Machine-learning estimates, not calculations

ML-estimated r2SCAN+rVV10 predicts that GeTe(110) [Fm-3m]/MgF2(110) [P42/mnm] has an interface separation energy of 0.3 J m⁻².
ML-estimated r2SCAN+rVV10 gives Os(0001) bonded to MoC(10−11) (remark: this method has passed no lab check, and failed one on pairs that react) a work of interfacial separation per unit area of 4.8 J m⁻².
ML-estimated r2SCAN+rVV10 predicts that BaTiF6(01-12) [R-3m]/CaO(100) [Fm-3m] has an interface separation energy of 0.4 J m⁻².
ML-estimated r2SCAN+rVV10 gives La(0001) [P63/mmc]/Co(110) [Fm-3m] an interface separation energy of 3.7 J m⁻².
ML-estimated r2SCAN+rVV10 predicts that Al(111) bonded to SnO2(100) (remark: this method failed a lab check: a work of adhesion's change between two substrates) has a work of interfacial separation per unit area of 3.3 J m⁻².
ML-estimated r2SCAN+rVV10 predicts that Cu2SnTe3(010) [Imm2]/WSi2(101) [I4/mmm] has an interface separation energy of 1.3 J m⁻².
ML-estimated r2SCAN+rVV10 gives TiAl(001) [P4/mmm]/ScTe(10-10) [P63/mmc] an interface separation energy of 1.5 J m⁻².
ML-estimated r2SCAN+rVV10 gives LaPt2(111) [Fd-3m]/RhTe(10-10) [P63/mmc] an interface separation energy of 2.2 J m⁻².
ML-estimated r2SCAN+rVV10 predicts that LuRh2(100) [Fd-3m]/Mo(100) [Im-3m] has an interface separation energy of 4.8 J m⁻².
ML-estimated r2SCAN+rVV10 predicts that LiTl(100) [Pm-3m]/BaGeO3(001) [P212121] (remark: this method failed a lab check: work of separation) has an interface separation energy of 0.9 J m⁻².
ML-estimated r2SCAN+rVV10 predicts that I4/mmm Sr4P2O(001) on F-43m BeS(100) has an interface separation energy of 2.1 J m⁻².
ML-estimated r2SCAN+rVV10 gives P42/mcm AgTaF6(001) on Fm-3m SrSe(100) an interface separation energy of 0.9 J m⁻².
ML-estimated r2SCAN+rVV10 gives Ta3B2(110) [P4/mbm]/V(100) [Im-3m] an interface separation energy of 5.7 J m⁻².
ML-estimated r2SCAN+rVV10 gives P63/mmc Ru(10-10) on Im-3m Ra(110) an interface separation energy of 2.4 J m⁻².
ML-estimated r2SCAN+rVV10 predicts that OsP2(001) [Pnnm]/TiO2(101) [I41/amd] has an interface separation energy of 1.1 J m⁻².
ML-estimated r2SCAN+rVV10 predicts that MnPd(110) [P4/mmm]/Ta(100) [Im-3m] has an interface separation energy of 3.8 J m⁻².